Estimated by a model fitted to DFT

baddeleyite-type HfO2, Se on O's site next to interstitial C by surrogate HSE06 => reaction energy gain for Se_O(0) + C_i(+4) → Se_O–C_i(+4) 0.81 eV
β-Ga2O3, Sn_Ga-Ta_Ga pair by ML-estimated HSE06 => binding energy (positive if they attract) (Fermi level at mid-gap) -0.68 eV
zinc-blende AlAs (space group F-43m), single Zn atom replacing Al directly beside Mn at an interstitial site by ML-HSE06 => binding energy (positive if they attract) (Zn_Al(-1) + Mn_i(0) → Zn_Al–Mn_i(-1)) 0.17 eV
hexagonal BN, one Sn atom in place of a host B atom and Na substituting for B side by side by surrogate HSE06 (remark: shallow levels aren't counted) => transition level above valence band (-1/-2) 5.05 eV
zircon (ZrSiO4), Mg_Si substitutional defect directly beside the Mn_i defect by ML-predicted HSE06 => pair binding energy (Mg_Si(-2) + Mn_i(+2) → Mg_Si–Mn_i(0)) 2.38 eV
hexagonal La2O3, 1NN complex of C substituting for O with the V_O defect by ML-estimated HSE06 => charge-conserving binding energy for C_O(+4) + v_O(+2) → C_O–v_O(+6) -0.48 eV
wurtzite ZnO (space group P63mc), 1NN complex of interstitial C with the Ga-on-O substitution by ML-predicted HSE06 (remark: shallow levels aren't counted) => +3/+1 level relative to the VBM 0.77 eV
quartz-type GeO2, Mn interstitial, q = +4 by ML-r2SCAN => kinetic barrier to long-range diffusion 0.68 eV